Machine-learning estimates for known or invented materials:

ML-GW (G0W0 from r2SCAN) predicts that Mg5Tl6SnSe9S6 in No. 157 has a predicted band gap of 0.8 eV.
ML-r²SCAN predicts that Ho3Hf3Mn8P8 in P1 has a ΔEf of -1.0 eV per atom.
ML-r2SCAN with HSE06 band edges gives AuSn on InAs(001) (remark: this method failed a lab check) an n-type Schottky barrier height of -0.4 eV.
ML-r²SCAN gives a (401)-oriented CuPaO3 surface in No. 12 a VBM depth below vacuum of 5.2 eV.
ML-r2SCAN+rVV10 predicts that non-crystalline Mg14Te86 (remark: a learned potential made the glass) has a mass density of 5.5 g/cc.
ML-r²SCAN gives PbGe6WO16 in I422 a ΔEf of -1.8 eV per atom.
ML-r²SCAN gives NaTiNH in No. 123 an orientation-averaged linear expansion coefficient α(300 K) of 18 ppm/°C.
ML-r²SCAN predicts that Cu8Zn2Al in No. 12 has a free-carrier plasma frequency of 8.3 eV.
ML-r²SCAN gives a (211)-oriented Co2F surface in No. 140 a DFT-r2SCAN NH3 adsorption energy of -0.9 eV.
ML-r²SCAN predicts that the (10-10) surface of YInSe2 in P63/mmc has a VBM depth below vacuum of 4.6 eV.
ML-r²SCAN predicts that La2MgAu3Al4 in No. 156 has a ΔEf of -0.7 eV per atom.
ML-HSE06 predicts that AuBiAs2 in C2/m has a predicted band gap of 0.0 eV.